- CaIr₂Pd₂Ge₂ in R3̄m: ML-r2SCAN estimated band gap 0.00 eV
- Na2GdAuC4O12 in P-1: ML-r2SCAN+U formation enthalpy -1.81 eV per atom
- Cs₂Ni₃Se₄ in P1̄, (113)-oriented surface, from the bulk band edges: ML-r2SCAN+rVV10 ionization potential (IP) 3.93 eV
- SrRuO₃(100) on top of SrTiO₃(110): ML-r2SCAN+rVV10 with HSE06 band edges (remark: this method failed a lab check) electron Schottky barrier 0.90 eV
- Al₂P₂Se₆ in R3, (31̄2̄1)-oriented surface: an ML model of the study of adsorption in HSE06 (starting from r2SCAN+rVV10's structures) HSE06 adsorption energy of S 0.16 eV
- crystalline Ti₃AlN₄/amorphous SiO₂ gate stack: ML-r2SCAN (remark: a learned potential made the glass; this method failed a lab check) effective work function of the metal on the dielectric 3.40 eV
- C₁₂H₁₉O₄P in P4₁2₁2: ML-r2SCAN+rVV10 isotope-pure κph at T = 300 K, averaged over directions (BTE, r2SCAN) 1.19 W/(m K)
- Ca₂PtH₄ in Pmmn: ML-GW (G0W0 from r2SCAN) estimated band gap 2.04 eV
- CsPaN2 in I-42d: ML-r2SCAN B0 70 GPa
- Ba6SnTe4O16 in P213, (201) surface: ML-r2SCAN+rVV10 ionization potential (IP) 4.55 eV
- Ca7La2BeV14O46 in P-31m: ML-r2SCAN B0 89 GPa
- BaC₃Rb₂ in C2/m: ML-r2SCAN G-modulus 8.5 GPa
- Mg₃BeZn₄Cd₁₂Te₂₀ in P4₃2₁2: ML-r2SCAN+rVV10 average electron effective mass 0.139 mₑ
- Ba₃AuBiO₆ in R3̄c: ML-r2SCAN optical dielectric constant 5.07
- Ba₄Zr₃Te₁₀ in I4/mmm, (118)-oriented surface: ML-r2SCAN+rVV10 surface energy 0.48 J m⁻²
- MgAl₂Te₄ in I4̄, neutral Te monovacancy (V_Te), Te-rich conditions: ML-r2SCAN E_form 2.92 eV
- CsRbSn₂Cl₆ in C2/c: ML-HSE06 estimated band gap 3.82 eV
- Ni₂Ir₂Cu in P1̄: ML-r2SCAN resistivity ρ at 300 K 26.3 μΩ·cm
- amorphous Si72Mo28 oxide: ML-r2SCAN+rVV10 (remark: a learned potential made the glass) E_form -2.75 eV per atom
- Y₂MgSe₄ spinel: ML-r2SCAN static dielectric constant κ 12.4
- Rb₂Ti₆O₁₃ in C2/m: ML-r2SCAN isotope-pure κph at T = 300 K, averaged over directions (BTE, r2SCAN) 3.8 W/(m K)
- Bi₃SbSe₆ in Pmc2₁: ML-HSE06 formation enthalpy -0.36 eV per atom
- amorphous Al₀.₃₈Si₀.₂₆Sc₀.₁₉Hf₀.₁₇O₀.₆₉N₀.₆₉: ML-r2SCAN (remark: a learned potential made the glass) total dielectric constant (electronic + ionic) 13.5
- β-AlIn0.25Ga0.75O3/β-Al1.25In0.25Ga0.5O3 on β-Al0.75Ga1.25O3(−201): an ML model of a dielectric-dependent hybrid+SOC (remark: this method failed a lab check) valence-band edge of β-AlIn₀.₂₅Ga₀.₇₅O₃ above that of β-Al₁.₂₅In₀.₂₅Ga₀.₅O₃ 0.08 eV